Within ML-DFT (r2SCAN), amorphous S85La15 oxide (remark: a learned potential made the glass) is found to have a predicted E_g (with band tails) of 4.1 eV.
Within ML-DFT (r2SCAN), amorphous 56.1MgO-23Al2O3-20.9Ta2O5 (mol%) (remark: a learned potential made the glass) is found to have a predicted E_g (with band tails) of 4.0 eV.